Learned estimates of DFT results for materials that may not exist (not first-principles results).

We ran ML-r²SCAN with HSE06 band edges on Hf-site Gd in ordered Hf$_{0.875}$Ti$_{0.125}$O$_2$ in No. 1 (at the chemical potential limit most favorable to the defect) (remark: further charges may be stable) and found that its energy of defect formation with the Fermi level at the gap centre is 0.30 eV.

We ran ML-r²SCAN+rVV10 with HSE06 band edges on a Hf antisite on the S site in HfTb$_2$S$_5$ in No. 62 (at the chemical potential limit most favorable to the defect) (remark: further charges may be stable) and found that its energy of defect formation with the Fermi level at the gap centre is 2.53 eV.

When Al-site Mn in ordered Ga$_{0.125}$Al$_{1.875}$CS in No. 5 (at the chemical potential limit most favorable to the defect) is calculated with ML-r²SCAN+rVV10 with HSE06 band edges (remark: further charges may be stable), the energy of defect formation with the Fermi level at the gap centre is 1.76 eV.

We ran ML-r²SCAN with HSE06 band edges on Cl on O's site in BiTaO4 in Pnna (in the growth that favours it most) (remark: further charges may be stable) and found that its energy of defect formation with the Fermi level at the gap centre is 1.26 eV.

When Mn at an interstitial site in ordered BeTe$_{0.5}$Se$_{0.5}$ in No. 160 is calculated with an ML model of the study of a defect (r²SCAN, against HSE06's band edges) (remark: further charges may be stable), the defect formation energy for a midgap Fermi level, minimized over the allowed atomic chemical potentials is 2.93 eV.

We ran ML-r²SCAN with HSE06 band edges on interstitial H in NaCuTiS3 in Pnma (in the growth that favours it most) (remark: further charges may be stable) and found that its energy of defect formation with the Fermi level at the gap centre is 1.15 eV.

We ran ML-r²SCAN with HSE06 band edges on a H antisite on the O site in Ca$_4$Si$_2$O$_7$H$_2$ in No. 14 (at the chemical potential limit most favorable to the defect) (remark: further charges may be stable) and found that its energy of defect formation with the Fermi level at the gap centre is 1.31 eV.

We ran an ML model of the study of a defect (r²SCAN+rVV10, against HSE06's band edges) on As-site O in GeAs$_2$Se$_4$ in No. 166 (remark: further charges may be stable) and found that its defect formation energy for a midgap Fermi level, minimized over the allowed atomic chemical potentials is 0.34 eV.

We ran an ML model of the study of a defect (r²SCAN+rVV10, against HSE06's band edges) on H at an interstitial site in BeP$_2$ in No. 122 (remark: further charges may be stable) and found that its defect formation energy for a midgap Fermi level, minimized over the allowed atomic chemical potentials is 2.02 eV.

We ran ML-r²SCAN+rVV10 with HSE06 band edges on Te on Hg's site in HgMg3Te4 in P-4m2 (in the growth that favours it most) (remark: further charges may be stable) and found that its energy of defect formation with the Fermi level at the gap centre is 1.50 eV.

We ran ML-r²SCAN with HSE06 band edges on C on P's site in IrPTe in Pbca (in the growth that favours it most) (remark: further charges may be stable) and found that its energy of defect formation with the Fermi level at the gap centre is 3.14 eV.

When Pb-site Zn in TiPbO$_3$ in No. 87 (at the chemical potential limit most favorable to the defect) is calculated with ML-r²SCAN with HSE06 band edges (remark: further charges may be stable), the energy of defect formation with the Fermi level at the gap centre is 1.14 eV.

We ran ML-r²SCAN with HSE06 band edges on Fe at an interstitial site in RhLi$_3$H$_6$ in No. 115 (at the chemical potential limit most favorable to the defect) (remark: further charges may be stable) and found that its energy of defect formation with the Fermi level at the gap centre is 2.14 eV.

We ran ML-r²SCAN with HSE06 band edges on a La self-interstitial in LaF$_3$ in No. 176 (at the chemical potential limit most favorable to the defect) (remark: further charges may be stable) and found that its energy of defect formation with the Fermi level at the gap centre is -2.16 eV.

When N-site Co in Al$_2$GaN$_3$ in No. 8 (at the chemical potential limit most favorable to the defect) is calculated with ML-r²SCAN with HSE06 band edges (remark: further charges may be stable), the energy of defect formation with the Fermi level at the gap centre is 4.66 eV.

When O vacancy in Ca2TiO4 in Pnma (in the growth that favours it most) is calculated with ML-r²SCAN with HSE06 band edges (remark: further charges may be stable), the energy of defect formation with the Fermi level at the gap centre is 0.46 eV.